Formula; Space group; Functional; Result
RhSn2/GaAs (110) stack; -; ML-r2SCAN; interface energy 0.89 J/m²
IrAg2; I4/mmm; ML-PBEsol; phonon-limited resistivity at 300 K 6.3 μΩ cm